| Compound | Space group | Case | Method | Remark | Result |
|---|---|---|---|---|---|
| Cu2P2O7 | P2_1/m, monoclinic | V_O center | ML-DD-RSH-CAM | further charges may be stable | transition level above valence band (0/-1) 5.51 eV |
| TiN (100) deposited on BaSe3 (100) | - | - | ML-r2SCAN+rVV10 with HSE06 band edges | this method failed a lab check | electron barrier 0.53 eV |
| Zn7PbGe8As16 | P1, triclinic | - | ML-HSE | - | estimated band gap 0.26 eV |
| La3Au2Ga9 | Immm, orthorhombic | (100)-oriented surface | ML-r²SCAN | - | work function 3.90 eV |
| Cd4SiS6 | Cc, monoclinic | (11-2)-oriented surface | ML-r2SCAN+rVV10 | - | surface energy 0.56 J/m² |
| Sc12CrBi3SbTe10 | P6_3mc, hexagonal | (20-23)-oriented surface | ML-r2SCAN+rVV10 | - | surface energy 0.87 J/m² |
| Sc3NbCo3 | R-3m | Sc migration by the vacancy mechanism, path: the easiest | ML-r2SCAN on a learned potential's paths | - | migration barrier 0.70 eV |
| bilayer PbReTe4 | - | - | ML-r2SCAN+rVV10 | this method failed a lab check | work of separation 0.392 J/m² |
| P4/nmm SrHCl(001) on Pn-3m SiC2N4(110) | - | - | ML-r2SCAN+rVV10 | this method failed a lab check | work of separation 0.19 J/m² |
| Zr0.81Al0.19O1.409N0.331 glass | - | - | ML-r2SCAN+rVV10 | a learned potential made the glass | formation energy -3.18 eV/atom |
| BaSr2CaTe4 | P2/m | - | ML-r2SCAN+rVV10 | - | shear modulus 22.1 GPa |
| Ge | Fm-3m, cubic | Ag at infinite dilution | ML-r²SCAN | - | heat of solution from its element 1.12 eV |
| Gd/BeTe (110) contact | - | - | ML-r²SCAN | - | interface energy -2.05 J/m² |
| Si69Te29Se2 glass | - | - | an ML model of a learned potential | - | density 3.87 g/cm³ |
| Si40C13N47 glass (density 2.861 g/cm³) | - | - | ML-r2SCAN+rVV10 | a learned potential made the glass | formation energy -0.76 eV/atom |
| LaAlxSc1−xO3 (x = 0.75)/AgTaxSb1−xO3 (x = 0.5) interface, coherently strained to (001)-oriented AgNbO3 | - | - | an ML model of a dielectric-dependent hybrid with spin–orbit coupling | this method failed a lab check | electron barrier from the first layer into the second -1.89 eV |